Rough figures, taken from calculations and perturbed at random

With approximate HSE06, we obtain for the P_Si substitutional defect in the first coordination shell of Bi on the Si sublattice in diamond cubic Si a charge-neutral pair binding energy of 0.41 eV.

Calculations on the nearest-neighbour pair of Cl substituting for O and the Ta_Zr substitutional defect in monoclinic ZrO2 with approximate HSE06 yield a transition level above valence band (+1/0) of 4.54 eV.

Calculations on Si on Al's site next to a vacancy of Al in rhombohedral LaAlO3 in R-3c with approximate HSE06 yield a binding energy (positive if they attract) (Si_Al(+1) + v_Al(-3) → Si_Al–v_Al(-2)) of 0.72 eV.

With approximate HSE06, we obtain for the first-neighbour pair formed by Ga on the Al sublattice and Li on the Al sublattice in wurtzite AlN a complex binding energy with E_F at the valence band's top of -0.16 eV.

Calculations on the first-neighbour pair formed by the P vacancy and a single Mg atom replacing In in cubic InP in F-43m with approximate HSE06 yield a neutral-state association energy of 2.16 eV.

With approximate HSE06, we obtain for the N_C-F_i pair in 4H-SiC a E_C − ε(+2/0) of 2.53 eV.

With approximate HSE06, we obtain for the Si_Hf-V_Hf complex in hafnon, HfSiO4 an energy lowering upon pairing, Si_Hf(0) + v_Hf(0) → Si_Hf–v_Hf(0) of 2.3 eV.

Calculations on one La atom in place of a host Zr atom immediately neighbouring a single Si atom replacing Hf in Hf0.5Zr0.5O2 in hafnia's polar orthorhombic form, with Hf and Zr in alternate (001) planes with approximate HSE06 yield a E_B (neutral) of 1.32 eV.

With approximate HSE06, we obtain for the 1NN complex of substitutional Si on the Hf site with Mg on the Hf sublattice in polar orthorhombic HfO2 (remark: the host may rearrange around Mg_Hf–Si_Hf(0); the host may rearrange around Mg_Hf(0)) a binding energy for all-neutral constituents of 1.96 eV.

With approximate HSE06, we obtain for Si on Ga's site next to interstitial F in InGaZnO4 in P2/m (an ordered alloy) (remark: Si_Ga–F_i(0) can rearrange into a lower defect; Si_Ga–F_i can rearrange into a lower defect) a transition level above valence band (+1/0) of 0.54 eV.

With approximate HSE06, we obtain for the nearest-neighbour configuration of Cl at a site normally held by O and C at a site normally held by O in corundum (Al2O3) an energy gain upon C_O(0) + Cl_O(+1) → C_O–Cl_O(+1) of 0.76 eV.

Calculations on the In_Zn-V_Zn complex in wurtzite ZnO in P63mc with approximate HSE06 yield a binding energy (positive if they attract) (In_Zn(+1) + v_Zn(0) → In_Zn–v_Zn(+1)) of 0.23 eV.

Calculations on S on interstitial sites [+2] in Sc2O3 (bixbyite) with approximate HSE06 yield a migration barrier (in all three dimensions) of 1.25 eV.

Calculations on substitutional nitrogen on the oxygen sublattice paired with nitrogen replacing an oxygen atom in bixbyite Y2O3 with approximate HSE06 yield an energy of the +3/+2 transition above the valence band top of 1.44 eV.

Calculations on a complex of substitutional Al on the Mg sublattice and B replacing a Mg atom in B1 MgO with approximate HSE06 (remark: Al_Mg–B_Mg(-3) can rearrange into a lower defect; Al_Mg–B_Mg(-3) has rearranged away from the named sites; the host may rearrange around Al_Mg–B_Mg(-3); some electrons of Al_Mg–B_Mg(-3) may be the host's own; Al_Mg–B_Mg can rearrange into a lower defect; some electrons of B_Mg(-2) may be the host's own) yield a complex binding energy, Al_Mg(+1) + B_Mg(-2) + 2 e⁻ → Al_Mg–B_Mg(-3) of 1.69 eV.

Calculations on interstitial Ca atoms, q = +2 in GaN (wurtzite) with approximate r2SCAN yield a migration barrier (within the (0 0 1) plane) of 1.2 eV.

Calculations on a nearest-neighbor pair of a H_i interstitial and substitutional C on the Si sublattice in α-quartz SiO2 with approximate HSE06 yield a defect-pair binding energy for C_Si(0) + H_i(-1) → C_Si–H_i(-1) of 1.65 eV.

Calculations on an empty Mo lattice site in the first coordination shell of Re on the Mo sublattice in 2H-MoS2 in P63/mmc with approximate HSE06 yield a 0/-1 thermodynamic level (from VBM) of 0 eV.

Calculations on Ga on Sn's site next to In on Sn's site in rutile SnO2 with approximate HSE06 (remark: the host may rearrange around Ga_Sn–In_Sn(0)) yield a binding energy, neutral complex from neutral partners of 0.93 eV.

With approximate HSE06, we obtain for a complex of Be in place of one Ga atom and Sn substituting for Ga in zinc-blende GaAs in F-43m a E_B (neutral) of 1.7 eV.

Calculations on the B_Si-H_i pair in SiGe, ordered as zinc blende (the real alloy is random) with approximate HSE06 (remark: B_Si–H_i(0) can rearrange into a lower defect; B_Si(-1) can rearrange into a lower defect) yield a binding energy (positive if they attract) (Fermi level at the valence band's top) of 1.29 eV.

Calculations on the interstitial Ag atom with charge +1 in GaSb (zinc-blende) with approximate r2SCAN yield a migration energy (in all three dimensions) of 0.51 eV.

With approximate r2SCAN, we obtain for diffusion of interstitial vanadium in zinc-blende BAs in F-43m (neutral, unpaired electrons: 1) (remark: If the spin changes on the way, to 3 unpaired electrons, the barrier in r2SCAN could be as low as 2.75 eV; If the spin changes on the way, to 3 unpaired electrons, the barrier in HSE06 could be as low as 2.60 eV) a migration energy (Em) for three-dimensional transport of 2.52 eV.

With approximate HSE06, we obtain for a nearest-neighbor pair of a C vacancy and Be substituting for C in C in Fd-3m a binding energy of the complex formed via Be_C(0) + v_C(0) → Be_C–v_C(0) of 5.23 eV.